Estimated by a model fitted to DFT

At the ML-estimated HSE06 level, Ba on Hf's site next to Cd on Hf's site in monoclinic HfO2 shows a fixed-charge binding energy (q = -3) of 0.52 eV.